Mg2TeS in Cm, (20-1) surface / ML-r2SCAN+rVV10 / ionization potential (IP): 6.0 eV